## amorphous Si75Sc16Mg9 oxide
ML-HSE06 results
remark: a learned potential made the glass
estimated gap with tail states: 5.70 eV

## Zn3Zr4Am3Cs3Te19 (space group No. 160)
ML-r2SCAN+rVV10 results
estimated band gap: 0.00 eV

## RhRu on top of a-SiO2
ML-r2SCAN results
remark: a learned potential made the glass
unrelaxed work of separation: 0.69 J/m²

## Ga3Ru4Ge (space group No. 47)
ML-r2SCAN results
formation energy: -0.29 eV/atom

## GaAs/Si on GaAs(001)
ML-HSE06 with spin–orbit coupling results
remark: this method failed a lab check
electron barrier from the first layer into the second: -0.62 eV

## (001)-oriented AmCsS4 surface (space group No. 125)
ML-r2SCAN results
surface energy: 0.31 J/m2

## Ti9Fe5 (space group P63/m)
ML-r2SCAN results
bulk modulus: 129 GPa

## Ca2Ir2Ge2B (space group C2/m)
ML-r2SCAN results
plasma frequency: 3.39 eV

## a-Hf0.47Pb0.31B0.22O1.58
ML-r2SCAN+rVV10 results
remark: a learned potential made the glass
Young's modulus: 66 GPa

## AlGaAs (87.5% Al)–Zn0.4375Mg0.5625S0.6875Te0.3125 heterointerface (substrate: AlAs0.375P0.625(001))
ML-HSE06 with spin–orbit coupling results
remark: this method failed a lab check
hole barrier from the first layer into the second: 0.38 eV

## Pt3In in contact with gallium nitride (000-1)
ML-r2SCAN with HSE06 band edges results
remark: this method failed a lab check
electron barrier: 1.85 eV

## C6H8KNO4 (space group No. 15)
ML-r2SCAN+rVV10 results
hole mass: 10.4 m_e

## Pm-3m FeNi3(100) on P4/nmm PbClF(001)
ML-r2SCAN+rVV10 with HSE06 band edges results
remark: this method failed a lab check
electron barrier: 0.99 eV

## chromium (110) on a ZrO2-ended barium zirconate (001) substrate
ML-r2SCAN+rVV10 with HSE06 band edges results
electron barrier: 0.96 eV

## SiOSe (space group I212121)
ML-r2SCAN results
hole mass: 1.24 m_e

## amorphous Al53Si34Zn13 oxide
ML-r2SCAN results
remark: a learned potential made the glass
static dielectric constant: 7.10

## (001)-oriented PuPrN2 surface (space group No. 59)
ML-r2SCAN results
work function: 2.22 eV

## film of C15 ScNi2 (100) on tetragonal bismuth oxyselenide (103)
ML-r2SCAN+rVV10 with HSE06 band edges results
remark: this method failed a lab check
electron barrier: -0.48 eV

## CdBa3O4 (space group No. 166)
ML-r2SCAN results
electronic permittivity by r2SCAN: 4.33

## a-C-B (40 at.% B, balance C, mass density 3.028 g cm⁻³)
ML-r2SCAN+rVV10 results
remark: a learned potential made the glass
formation energy: 0.50 eV/atom

## SnCdCu2Se4 (space group No. 14), Cr on the Sn site (Cr_Sn)
ML-r2SCAN with HSE06 band edges results
remark: further charges may be stable
transition level above valence band (0/-1): 0.63 eV

## Ba2CaLaIr2 (space group C2/m)
ML-HSE06 results
estimated band gap: 0.00 eV

## Pd (space group Fm-3m), dilute Ti solute
ML-r2SCAN results
heat of solution from its element: -3.23 eV

## triiron silicide in contact with gallium arsenide (110)
ML-r2SCAN with HSE06 band edges results
remark: this method failed a lab check
electron barrier: 0.46 eV

## Ge3InSnSe2 (space group No. 166)
ML-r2SCAN+rVV10 results
bulk modulus: 38.4 GPa

## (001)-oriented PtAl3 surface (space group No. 59)
an ML model of the study of adsorption in HSE06 (starting from r2SCAN's structures) results
adsorption energy of H by HSE06: -0.40 eV

## (107)-oriented Ni4Al4La3 surface (space group No. 71)
ML-r2SCAN+rVV10 results
work function: 3.51 eV

## hexagonal gallium nitride (11-20) deposited on zinc-blende zinc telluride (110)
ML-r2SCAN+rVV10 with HSE06 band edges results
valence offset (film less substrate): -1.36 eV

## (110)-oriented PtTm2 surface (space group No. 62)
ML-r2SCAN results
work function: 3.27 eV

## HfBeO3 (space group No. 161)
ML-r2SCAN results
static dielectric constant: 18.1

## monolayer ZrS2 on HfTe2
ML-r2SCAN+rVV10 with HSE06 band edges results
remark: this method failed a lab check
electron barrier: 0.26 eV

## YbPb2SbO6 (space group No. 12)
ML-r2SCAN results
estimated band gap: 0.60 eV